Values estimated by a neural network for possibly hypothetical materials:

ML-r2SCAN+rVV10 run on Eu8GeSb (P4mm, no. 99), (001) surface plane finished: specific surface energy = 0.61 J m⁻²